Machine-learning estimates, not calculations

Crystal & Functional & Remark & Work of separation [J/m²] \\
\hline
monoclinic TaSb2(20-1) with a tetragonal Hf3Si2(100) overlayer & estimated r²SCAN+rVV10 & - & 2.69 \\
hexagonal TaB2(10-11) with a tetragonal Y2BiO2(101) overlayer & estimated r²SCAN+rVV10 & - & 1.36 \\
Fm-3m Au(110) on Fm-3m Cu(110) & estimated r²SCAN+rVV10 & - & 2.82 \\
cubic GaN(110) with an orthorhombic Pd2B(010) overlayer & estimated r²SCAN+rVV10 & this method failed a lab check: work of separation & 2.53 \\
Al3Sc(111) on ZrSiO4(101) (zircon structure) & estimated r²SCAN+rVV10 & this method failed a lab check: a work of adhesion's change between two substrates & 1.29 \\
cubic SrTe(100) with a cubic CsF(100) overlayer & estimated r²SCAN+rVV10 & - & 0.46 \\
Pna21 CdP2(110) on Cc Ga2Se3(010) & estimated r²SCAN+rVV10 & - & 0.69 \\
trigonal Te(10-10) with an orthorhombic CaB2O4(001) overlayer & estimated r²SCAN+rVV10 & - & 0.27 \\